Estimated by a model fitted to DFT

ML-HSE06 run on zinc-blende ZnSe, substitutional B on the Zn sublattice paired with a V_Se vacancy (remark: shallow levels aren't counted) finished: +1/-1 level, VBM-referenced = 2.02 eV
ML-HSE06 run on silicon, interstitial Cr next to interstitial O (remark: shallow levels aren't counted) finished: thermodynamic +1/0 level above the valence band = 1.13 eV
ML-predicted HSE06 run on monoclinic HfO2, Ca_Hf-N_i complex (remark: shallow levels aren't counted) finished: +1/0 level relative to the VBM = 1.61 eV
estimated HSE06 run on 4H-SiC, Bi on C's site next to Ti on Si's site (remark: shallow levels aren't counted) finished: transition level above valence band (+2/+1) = 0.32 eV
ML-predicted HSE06 run on α-quartz SiO2, single K interstitial adjacent to interstitial Be (remark: shallow levels aren't counted) finished: thermodynamic +3/+1 level above the valence band = 3.71 eV
surrogate HSE06 run on m-ZrO2, V_O vacancy beside substitutional Be on the Zr sublattice (remark: shallow levels aren't counted) finished: ε(+2/0) − E_V = 1.17 eV
estimated HSE06 run on rock-salt MgO, Na_i defect with the Cr interstitial as its nearest neighbour (remark: shallow levels aren't counted) finished: position of the +1/0 level above the VBM = 6.36 eV
ML-predicted HSE06 run on h-BN in P63/mmc, Nb_B substitution beside F in place of one N atom (remark: shallow levels aren't counted) finished: +1/0 ionization level above the VBM = 2.68 eV
ML-HSE06 run on rhombohedral perovskite LaAlO3, Li on La's site next to P on La's site (remark: shallow levels aren't counted) finished: position of the 0/-2 level above the VBM = 3.42 eV
estimated HSE06 run on bixbyite Sc2O3, Al substituting for Sc and an extra Li atom between lattice sites on neighbouring sites (remark: shallow levels aren't counted) finished: 0/-1 ionization level above the VBM = 5.55 eV
ML-predicted HSE06 run on rutile TiO2, Ti_i interstitial beside In at a Ti site (remark: shallow levels aren't counted) finished: +2/+1 thermodynamic level (from VBM) = 2.97 eV
estimated HSE06 run on bulk 2H-MoS2, Nb in place of one Mo atom paired with an extra, interstitial Fe atom (remark: shallow levels aren't counted) finished: energy of the +1/0 transition above the valence band top = 0.84 eV
ML-predicted HSE06 run on 2H-WSe2 in P63/mmc, Li on W's site next to P on Se's site (remark: shallow levels aren't counted) finished: -2/-3 ionization level above the VBM = 1.37 eV
ML-HSE06 run on hafnon (HfSiO4), Ta on Si's site next to Ti on Hf's site (remark: shallow levels aren't counted) finished: transition level above valence band (-1/-2) = 6.17 eV
ML-HSE06 run on α-Al2O3, nearest-neighbor pair of germanium substituting for aluminum and chlorine replacing an oxygen atom (remark: shallow levels aren't counted) finished: transition level above valence band (+2/0) = 4.91 eV
ML-HSE06 run on Hf0.5Zr0.5O2 in hafnia's polar orthorhombic form, with Hf and Zr in alternate (001) planes, C on Hf's site next to Ge on Hf's site (remark: shallow levels aren't counted) finished: -2/-4 level, VBM-referenced = 4.6 eV
surrogate HSE06 run on zincite (ZnO), Cd occupying one Zn site and P occupying one O site side by side (remark: shallow levels aren't counted) finished: 0/-1 level relative to the VBM = 1.68 eV
surrogate HSE06 run on cubic In2O3, W substituting for In next to the Ni interstitial (remark: shallow levels aren't counted) finished: location of ε(+3/+2) above the valence band edge = 2.32 eV
ML-estimated HSE06 run on quartz-type GeO2, complex of S substituting for O and Y in place of one Ge atom (remark: shallow levels aren't counted) finished: transition level above valence band (+1/0) = 2.47 eV
surrogate HSE06 run on wurtzite AlN, nearest-neighbor pair of Li in place of one Al atom and a La atom occupying an Al site (remark: shallow levels aren't counted) finished: thermodynamic -1/-2 level above the valence band = 2.09 eV
ML-HSE06 run on sinoite (Si2N2O), Nb at a site normally held by Si paired with Ga on the Si sublattice at nearest-neighbour distance (remark: shallow levels aren't counted) finished: transition level for -1/-2 relative to the VBM = 5.03 eV
ML-predicted HSE06 run on beta-Ga2O3 in C2/m, Li substituting for Ga and Cl on the O sublattice side by side (remark: shallow levels aren't counted) finished: (+2/+1) level measured from the valence band maximum = 0.63 eV
ML-predicted HSE06 run on rutile SnO2, V_Sn-Co_i pair (remark: shallow levels aren't counted) finished: transition level above valence band (-1/-2) = 2.54 eV
ML-HSE06 run on ceria (CeO2) in Fm-3m, Sb_Ce substitution next to a vacant Ce site (remark: shallow levels aren't counted) finished: ε(-1/-3) above the valence band maximum = 1.43 eV
surrogate HSE06 run on hexagonal La2O3, Sr_La-W_La pair (remark: shallow levels aren't counted) finished: energy of the -3/-4 transition above the valence band top = 4.95 eV
ML-estimated HSE06 run on zircon-type ZrSiO4, Ti on Zr's site next to a vacancy of Si (remark: shallow levels aren't counted) finished: -4/-5 charge-state transition energy above the VBM = 5.57 eV
estimated HSE06 run on diamond-cubic Ge, single Li interstitial directly beside Pt occupying one Ge site (remark: shallow levels aren't counted) finished: (+1/0) level measured from the valence band maximum = 0.19 eV
ML-predicted HSE06 run on SiGe, ordered as zinc blende (the real alloy is random), Sb_Si-F_i complex (remark: shallow levels aren't counted) finished: (+2/0) level measured from the valence band maximum = 0.01 eV
ML-estimated HSE06 run on wurtzite GaN in P63mc, first-neighbour pair formed by F substituting for N and Sn at a site normally held by Ga (remark: shallow levels aren't counted) finished: position of the +3/+1 level above the VBM = 1.44 eV
ML-predicted HSE06 run on wurtzite BeO in P63mc, substitutional Cl on the O site immediately neighbouring substitutional Li on the Be site (remark: shallow levels aren't counted) finished: transition level above valence band (0/-2) = 9.04 eV
ML-estimated HSE06 run on cubic diamond (C), S_C-Se_C pair (remark: shallow levels aren't counted) finished: transition level above valence band (+2/+1) = 2.34 eV
ML-HSE06 run on cubic GaP, substitutional chlorine on the phosphorus sublattice paired with a manganese interstitial (remark: shallow levels aren't counted) finished: +1/0 level, VBM-referenced = 1.67 eV